Machine-learning estimates for real and hypothetical materials (not first-principles results)

La4Sc3Si3Ni6Rh2 [#1] / ML-r²SCAN / stiffness coefficient c12 74 GPa